These calculated values have been blurred a little, so none is exact

[approximate DFT-HSE06] diamond cubic elemental silicon (No. 227), complex formed by carbon at an interstitial site and substitutional gold (remark: Au_Si–C_i(-1) can rearrange into a lower defect; Au_Si–C_i can rearrange into a lower defect): transition level above valence band (-1/-2) = 0.9 eV